Machine-learning estimates for possibly hypothetical materials.

ML-DFT-r2SCAN gives Zr2Co on Ge(001) an interface energy per unit area of -0.51 J m⁻². ML-r²SCAN+rVV10 with HSE06 band edges gives the interface between TiN(001) and Ta₂O₅(110) an electron Schottky barrier of 1.04 eV. ML-DFT-HSE06 predicts that thallium(III) arsenate (TlAsO₄) (Cmcm) has an electronic contribution to the dielectric constant of 3.72. ML-DFT-r2SCAN predicts that Sr3P2 (P63mc) has a formation energy per atom of -1.22 eV per atom. ML-DFT-r2SCAN gives the (001) surface plane of Ge2 La4 N1 (I4/mmm) a vacuum work function of 2.39 eV. ML-r²SCAN+rVV10 gives the (111) surface plane of As1 La1 Se1 (Pnma) an ionization potential of 4.29 eV. ML-r²SCAN+rVV10 gives BL HfTeS (remark: this method failed a lab check) a work of adhesion of 0.278 J m⁻². an ML model of a dielectric-dependent hybrid+SOC predicts that the β-(AlₓGa₁₋ₓ)₂O₃ (x = 0.625)–β-Al₁.₅In₀.₂₅Ga₀.₂₅O₃ heterointerface, strained to β-In₀.₂₅Ga₁.₇₅O₃ (010) (remark: this method failed a lab check) has a valence band discontinuity ΔEv (positive if higher in β-Al₁.₂₅Ga₀.₇₅O₃) of 0.14 eV. ML-DFT-r2SCAN predicts that Ag6 Al5 (R3̄) has an incompressibility of 103 GPa. ML-r²SCAN+rVV10 predicts that CaMg₂As₂(0001) on a Hf₂N₂S(011̄1) substrate (remark: this method failed a lab check) has an interfacial work of separation of 0.96 J m⁻². ML-r²SCAN with HSE06 band edges gives LaGa2 on β-Ga2O3(100) (remark: this method failed a lab check) an electron Schottky barrier of 0.06 eV. ML-DFT-r2SCAN predicts that the (110) surface of FeZr5Zn4 (P4/mmm) has a r²SCAN adsorption energy of O of -3.02 eV. ML-r²SCAN+rVV10 with HSE06 band edges predicts that Pd(100) on a MgF₂(101) substrate (remark: this method failed a lab check) has an electron Schottky barrier of 3.87 eV. an ML model of a dielectric-dependent hybrid+SOC gives the YGaₓSc₁₋ₓO₃ (x = 0.75)–LaAlₓGa₁₋ₓO₃ (x = 0.75) heterointerface, strained to YGa₀.₇₅Sc₀.₂₅O₃ (001) (remark: this method failed a lab check) a conduction band discontinuity ΔEc (positive if higher in LaAl₀.₇₅Ga₀.₂₅O₃) of -0.69 eV. ML-DFT-HSE06 gives Sr3ScP3 (P21/c) a predicted band gap Eg of 2.30 eV. ML-r²SCAN with HSE06 band edges gives NbC on Ge(001) (remark: this method failed a lab check) an electron Schottky barrier of 0.56 eV.